Machine-learning estimates, not calculations

estimated r2SCAN+rVV10 predicts that the FeNi₃(100) [Pm3̄m]/barium telluride (100) [Fm3̄m] interface (remark: this method failed a lab check: work of separation) has an ideal work of separation of 1.4 J m⁻².
estimated r2SCAN+rVV10 predicts that the AuZn(110) [Pm3̄m]/molybdenum disilicide (110) [I4/mmm] interface has an ideal work of separation of 2.6 J m⁻².
estimated r2SCAN+rVV10 predicts that the niobium arsenide (001) [I4₁md]/ruthenium(101̄1) [P6₃/mmc] interface has an ideal work of separation of 5.6 J m⁻².
estimated r2SCAN+rVV10 gives the Pd₁₃Te₃(111) [Fd3̄m]/scandium dodecaboride (111) [Fm3̄m] interface an ideal work of separation of 3.5 J m⁻².
estimated r2SCAN+rVV10 gives the zirconium monosilicide (010) [Cmcm]/PdCu₃(100) [Pm3̄m] interface an ideal work of separation of 4.1 J m⁻².
estimated r2SCAN+rVV10 gives the HfIr₃(100) [Pm3̄m]/sodium magnesium fluoride (101) [Pnma] interface (remark: this method failed a lab check: work of separation) an ideal work of separation of 1.6 J m⁻².
estimated r2SCAN+rVV10 gives the nickel(100) [Fm3̄m]/Nb₂Se(001) [C2/m] interface an ideal work of separation of 2.5 J m⁻².
estimated r2SCAN+rVV10 predicts that Pa-3 PdSb2(111) on Pm-3m MgAu(111) has an ideal work of separation of 2.5 J m⁻².
estimated r2SCAN+rVV10 gives the pentatungsten trisilicide (110) [I4/mcm]/PtSn(101̄0) [P6₃/mmc] interface an ideal work of separation of 2.5 J m⁻².
estimated r2SCAN+rVV10 predicts that the iridium oxide (110) [P4₂/mnm]/rhodium silicide (100) [P2₁3] interface has an ideal work of separation of 2.5 J m⁻².
estimated r2SCAN+rVV10 predicts that the BaAg₂(011) [Imma]/V₆Si₅(110) [Ibam] interface has an ideal work of separation of 1.7 J m⁻².
estimated r2SCAN+rVV10 predicts that the Mo₂GaC(0001) [P6₃/mmc]/Pd₁₆S₇(110) [I4̄3m] interface has an ideal work of separation of 3.9 J m⁻².